Every entry in this file is a machine-learned estimate of what the listed functional would return, not a calculated or measured result. Some random noise has been added.

For the Cl_i defect sitting between the TaSn2 film and the SiGe(001) surface (remark: an idealized interface), estimated r2SCAN gives the segregation energy (best interface site versus semiconductor bulk, negative values favour pile-up) as -2.1 eV.
Within estimated r2SCAN+rVV10, the interfacial work of separation for Pb(001) on Mo2C(111) (ζ-Fe2N structure) with 6.8e14 Cl atoms per square centimetre trapped beneath the film (remark: this method has passed no lab check, and failed one on pairs that react) comes to 0.4 J/m².
Estimated HSE06 pair dissociation energy (energy needed to split the neutral pair into isolated neutral defects) for the 1NN complex of one Mg atom in place of a host Zr atom with a single Cd atom replacing Zr in monoclinic ZrO2: -0.7 eV.
The value we adopt for the estimated r2SCAN segregation energy (minimum dopant energy over interface sites minus its energy within the semiconductor) of Be at a site normally held by Si at the plane of contact between Mo and SiGe(110) (remark: an idealized interface) is about -1.0 eV.
If estimated r2SCAN is used for an extra Ti atom between lattice sites at the interface of Si(001) with an overlayer of TaRh3 (relaxed from COD 1537859) (remark: an idealized interface), the resulting interface segregation energy (referenced to the dopant inside the semiconductor, negative if the best interface site attracts it) is about -2.73 eV.
The estimated r2SCAN+rVV10 prediction for the separation energy per unit area (after relaxation, impurity kept on the side that minimizes the energy) of the Ta(110)/CaF2(111) (fluorite structure) stack with P at 3.1 atoms per nm² between the layers (remark: this method failed a lab check: a work of adhesion's change between two substrates) is 0.5 J/m2.
If you need the binding energy (neutral pair relative to its separate neutral parts, positive if bound) for the nearest-neighbour configuration of substitutional S and substitutional Na in Si (Fd-3m), estimated HSE06 gives 3.23 eV.
The estimated r2SCAN result for the relaxed film-substrate work of separation of the Ag(111)/TaN-ended Ta2N(-12-11) (ε-Fe2N structure) interface with 1.2e15 F atoms per square centimetre (remark: not checked against measurements) is 0.1 J/m².
